Properties predicted by machine learning for materials that may not exist (not simulated directly).

Q: What does ML-r2SCAN+rVV10 give for Cs3NaPaHg2I12 (space group Fm-3m)?
A: The mean electron effective mass is 0.52 m_e.